Estimates for ideal, clean interfaces

Within ML-r2SCAN+rVV10, the orthorhombic perovskite-structured LaScO3(010)/V(110) interface (remark: this method failed a lab check: a work of adhesion's change between two substrates) is found to have a work of separation of 2.21 J/m².
hexagonal YB2(10-10) on orthorhombic RuAs2(010) was studied in ML-r2SCAN+rVV10 (remark: this method failed a lab check: work of separation), where its work of separation equals 2.82 J/m².
Within ML-r2SCAN+rVV10, Ag(001) on Ni2Si(100) (Co2Si structure) (remark: this method has passed no lab check, and failed one on pairs that react) is found to have a work of separation of 2.34 J/m².
Within ML-r2SCAN+rVV10, rhombohedral Ti2O3(01-12) on cubic MgS(100) (remark: this method failed a lab check: work of separation) is found to have a work of separation of 1.79 J/m².
Within ML-r2SCAN+rVV10, C2/c LaNbO4(22-1) on Pnma SnS(100) is found to have a work of separation of 0.49 J/m².
Within ML-r2SCAN+rVV10, tetragonal CrO2(100) on monoclinic TaSb2(001) is found to have a work of separation of 2.97 J/m².
Within ML-r2SCAN+rVV10, Fddd TiSi2(001) on Pnnm CaBr2(100) (remark: this method failed a lab check: work of separation) is found to have a work of separation of 0.58 J/m².
Within ML-r2SCAN+rVV10, cubic ZrRh3(100) on tetragonal RbN3(001) (remark: this method failed a lab check: work of separation) is found to have a work of separation of 1.17 J/m².